ML estimates (not simulated directly).

We ran ML-r2SCAN+rVV10 with HSE06 band edges on the KGa3(110) (I-4m2)/YCuO2(11-20) (P63/mmc) heterojunction and found that its VBO (film − the substrate) is 2.18 eV.

We ran ML-r2SCAN with HSE06 band edges on a Li dopant on a Be site in Zn3BeSe4 [I-42m, tetragonal] (remark: further charges may be stable) and found that its E(0/-) - E_VBM is 0.16 eV.